Estimated by a model fitted to DFT

surrogate r2SCAN+rVV10 gives Ca(111) on ZrSi(111) (FeB structure) (remark: this method has passed no lab check, and failed one on pairs that react) a work of interfacial separation per unit area of 1.85 J/m2. surrogate r2SCAN+rVV10 predicts that Fe(110) in contact with BN(0001) (layered boron nitride structure) (remark: this method failed its lab check) has a work of interfacial separation per unit area of 0.8 J/m2. surrogate r2SCAN+rVV10 predicts that La(111) in contact with W<sub>2</sub>B(101) (CuAl2 structure) (remark: this method has passed no lab check, and failed one on pairs that react) has a work of interfacial separation per unit area of 3.39 J/m2. surrogate r2SCAN+rVV10 gives TiAl(001) [P4/mmm] on top of CoF<sub>2</sub>(101) [P4<sub>2</sub>/mnm] (remark: this method failed a lab check: work of separation) an interface separation energy of 3.29 J/m2.